These calculated values have been blurred a little, so none is exact

Q: What does approximate HSE06 give for N$_\text{O}$-H$_\text{i}$ in β-gallia (space group C2/m)?
A: The binding energy (positive if they attract) (N_O(+1) + H_i(+1) → N_O–H_i(+2)) is -0.6 eV.

Task: estimate the approximate HSE06 result for Al$_\text{C}$-Be$_\text{C}$ in diamond (carbon).
Answer: binding energy (positive if they attract) (Al_C(0) + Be_C(0) → Al_C–Be_C(0)) 5.3 eV

Task: estimate the approximate HSE06 result for Sc$_\text{Hf}$-Sr$_\text{Hf}$ in HZO (space group Pc) (ordered alloy phase).
Answer: binding energy (positive if they attract) (Fermi level at mid-gap) -0.65 eV

Task: estimate the approximate HSE06 result for interstitial O next to interstitial O in hexagonal La2O3 (space group P-3m1).
Answer: binding energy (positive if they attract) (O_i(0) + O_i(0) → O_i–O_i(0)) -0.35 eV

Q: What does approximate HSE06 give for Mg$_\text{B}$-Si$_\text{B}$ in h-boron nitride?
A: The binding energy (positive if they attract) (between neutral defects) is 2.97 eV.

Q: What does approximate HSE06 give for a vacancy of Ge next to interstitial F in diamond-cubic Ge (space group Fd-3m)?
A: The binding energy (positive if they attract) (v_Ge(-1) + F_i(-1) → v_Ge–F_i(-2)) is 1.06 eV.

Q: What does approximate HSE06 give for Al on Ti's site next to Mg on Ti's site in tetragonal SrTiO3 (space group I4/mcm) (remark: sensitive to the host's soft mode; the perfect host can distort, which the reference lacks)?
A: The binding energy (positive if they attract) (Fermi level at mid-gap) is -0.43 eV.

Task: estimate the approximate HSE06 result for Ti$_\text{Hf}$-V$_\text{Si}$ in zircon-type hafnium orthosilicate (remark: the host may rearrange around Ti_Hf–v_Si(+1); a lower state of Ti_Hf–v_Si(+1) may be missing; Ti_Hf–v_Si can rearrange into a lower defect; v_Si(0) can rearrange into a lower defect; v_Si can rearrange into a lower defect).
Answer: binding energy (positive if they attract) (Ti_Hf(+1) + v_Si(0) → Ti_Hf–v_Si(+1)) 2.72 eV

Q: What does approximate HSE06 give for Mg$_\text{Hf}$-H$_\text{i}$ in hafnium dioxide (space group Pca2$_1$)?
A: The binding energy (positive if they attract) (Fermi level at mid-gap) is 1.07 eV.

Q: What does approximate HSE06 give for Ca$_\text{La}$-V$_\text{O}$ in rhombohedral lanthanum aluminum oxide?
A: The binding energy (positive if they attract) (Ca_La(-1) + v_O(+2) → Ca_La–v_O(+1)) is 0.67 eV.

Q: What does approximate HSE06 give for Ge$_\text{Si}$-N$_\text{O}$ in α-quartz silicon dioxide?
A: The binding energy (positive if they attract) (Ge_Si(0) + N_O(+1) → Ge_Si–N_O(+1)) is -0.09 eV.

Task: estimate the approximate HSE06 result for N on O's site next to a vacancy of O in InGaZnO4 (space group P2/m) (an ordered alloy).
Answer: binding energy (positive if they attract) (Fermi level at mid-gap) 0.47 eV

Task: estimate the approximate HSE06 result for V$_\text{Ca}$-F$_\text{i}$ in calcium fluoride (space group Fm-3m) (remark: the host may rearrange around v_Ca(0)).
Answer: binding energy (positive if they attract) (between neutral defects) 1.1 eV

Task: estimate the approximate HSE06 result for Ti on Si's site next to a vacancy of N in β-Si3N4 (space group P63/m).
Answer: binding energy (positive if they attract) (between neutral defects) 2.19 eV

Q: What does approximate HSE06 give for Hf$_\text{Al}$-Si$_\text{Al}$ in wurtzite aluminum nitride (space group P6$_3$mc)?
A: The binding energy (positive if they attract) (Hf_Al(0) + Si_Al(+1) → Hf_Al–Si_Al(+1)) is 0.26 eV.

Task: estimate the approximate HSE06 result for F$_\text{O}$-In$_\text{Sn}$ in alpha-stannous oxide (space group P4/nmm).
Answer: binding energy (positive if they attract) (between neutral defects) 1.03 eV

Task: estimate the approximate HSE06 result for Be on Ga's site next to O on N's site in wurtzite GaN (space group P63mc).
Answer: binding energy (positive if they attract) (between neutral defects) 3.38 eV

Q: What does approximate HSE06 give for Ca$_\text{Zr}$-Ca$_\text{Zr}$ in m-zirconium oxide (remark: the host may rearrange around Ca_Zr–Ca_Zr(0); the host may rearrange around Ca_Zr(0))?
A: The binding energy (positive if they attract) (between neutral defects) is -0.02 eV.

Q: What does approximate HSE06 give for O$_\text{P}$-Si$_\text{Ga}$ in zinc-blende gallium(III) phosphide (space group F-43m) (remark: O_P–Si_Ga(-2) has rearranged away from the named sites)?
A: The binding energy (positive if they attract) (O_P(-1) + Si_Ga(+1) + 2 e⁻ → O_P–Si_Ga(-2)) is 1.35 eV.

Task: estimate the approximate HSE06 result for Ge on Al's site next to N on O's site in alpha-Al2O3 (space group R-3c).
Answer: binding energy (positive if they attract) (Fermi level at mid-gap) 1.61 eV

Q: What does approximate HSE06 give for P$_\text{Ge}$-V$_\text{Si}$ in zinc-blende SiGe (space group F-43m) (ordered alloy phase)?
A: The binding energy (positive if they attract) (Fermi level at the conduction band's bottom) is 1.44 eV.

Task: estimate the approximate HSE06 result for Nb$_\text{W}$-V$_\text{S}$ in 2H-tungsten disulphide (space group P6$_3$/mmc).
Answer: binding energy (positive if they attract) (Fermi level at the conduction band's bottom) -0.29 eV

Task: estimate the approximate HSE06 result for P$_\text{Si}$-V$_\text{Si}$ in diamond cubic silicon (remark: the host may rearrange around v_Si(-2)).
Answer: binding energy (positive if they attract) (P_Si(+1) + v_Si(-2) → P_Si–v_Si(-1)) 1.28 eV

Q: What does approximate HSE06 give for Ga$_\text{Si}$-Si$_\text{C}$ in 4H-silicon carbide (space group P6$_3$mc) (remark: Ga_Si–Si_C(+1) can rearrange into a lower defect; Ga_Si–Si_C can rearrange into a lower defect)?
A: The binding energy (positive if they attract) (Ga_Si(0) + Si_C(+1) → Ga_Si–Si_C(+1)) is 1.32 eV.

Task: estimate the approximate HSE06 result for V$_\text{Ge}$-V$_\text{O}$ in rutile germanium oxide (space group P4$_2$/mnm) (remark: v_Ge–v_O(+2) can rearrange into a lower defect; the host may rearrange around v_Ge–v_O(+2); a lower state of v_Ge–v_O(+2) may be missing; v_Ge–v_O can rearrange into a lower defect; v_Ge(0) can rearrange into a lower defect; the host may rearrange around v_Ge(0); v_Ge can rearrange into a lower defect).
Answer: binding energy (positive if they attract) (v_Ge(0) + v_O(+2) → v_Ge–v_O(+2)) 2.4 eV

Task: estimate the approximate HSE06 result for Ag$_\text{Zn}$-Li$_\text{i}$ in wurtzite zinc(II) oxide.
Answer: binding energy (positive if they attract) (Ag_Zn(0) + Li_i(+1) → Ag_Zn–Li_i(+1)) -0.05 eV

Q: What does approximate HSE06 give for V$_\text{Ga}$-Li$_\text{i}$ in zinc-blende gallium(III) arsenide (remark: the atom fills the vacancy; v_Ga can rearrange into a lower defect)?
A: The binding energy (positive if they attract) (v_Ga(-3) + Li_i(+1) → v_Ga–Li_i(-2)) is 2.71 eV.

Q: What does approximate HSE06 give for Zr$_\text{In}$-Zr$_\text{In}$ in bixbyite indium sesquioxide (space group Ia-3)?
A: The binding energy (positive if they attract) (Fermi level at the host's own trapped hole's level) is -0.36 eV.

Q: What does approximate HSE06 give for Cd$_\text{In}$-P$_\text{In}$ in zinc-blende indium(III) phosphide (space group F-43m)?
A: The binding energy (positive if they attract) (Fermi level at mid-gap) is 0.85 eV.

Q: What does approximate HSE06 give for Nb$_\text{Sn}$-V$_\text{Sn}$ in rutile stannic oxide (remark: the host may rearrange around Nb_Sn–v_Sn(0); Nb_Sn–v_Sn can rearrange into a lower defect; v_Sn(0) can rearrange into a lower defect; the host may rearrange around v_Sn(0); v_Sn can rearrange into a lower defect)?
A: The binding energy (positive if they attract) (between neutral defects) is 3.04 eV.

Task: estimate the approximate HSE06 result for Nb on Ti's site next to interstitial H in rutile TiO2 (space group P42/mnm) (remark: sensitive to the host's soft mode).
Answer: binding energy (positive if they attract) (Nb_Ti(0) + H_i(0) → Nb_Ti–H_i(0)) 0.57 eV

Q: What does approximate HSE06 give for V$_\text{N}$-V$_\text{Si}$ in disilicon dinitride oxide (space group Cmc2$_1$) (remark: v_N–v_Si can rearrange into a lower defect; v_N(0) can rearrange into a lower defect; v_N can rearrange into a lower defect; v_Si can rearrange into a lower defect)?
A: The binding energy (positive if they attract) (between neutral defects) is 4.35 eV.